Machine-learned estimates follow: all values approximate what the named method would give, and none is a calculation or measurement. Some random noise has been added.

For F on C's site next to interstitial Pt in C (Fd-3m), the ML-estimated hybrid DFT (HSE06) E$_{bind}$ (neutral defects, > 0 is attractive) is 8.0 eV.
We report the ML-estimated DFT (r2SCAN) dopant segregation energy (best interface site relative to the semiconductor interior, negative if the interface is preferred) for a single tantalum interstitial sitting between the Ti₂Cu₃ (relaxed from COD 1525232) film and the Ge(001) surface (remark: an idealized interface) as -3.48 eV.
[ML-estimated DFT (r2SCAN)] The separation energy per unit area (after relaxation, impurity kept on the side that minimizes the energy) for the Ni(111)/rock salt-type TaN(001) interface after the addition of nitrogen at a coverage of 1/4 ML (remark: not checked against measurements) is 3.28 J m-2.
System: ScNiSi (relaxed from COD 1523283) on Si(001) with indium at a site normally held by Si at the interface (remark: an idealized interface); functional: ML-estimated DFT (r2SCAN); best-site segregation energy (interface minus semiconductor interior): -1.2 eV.
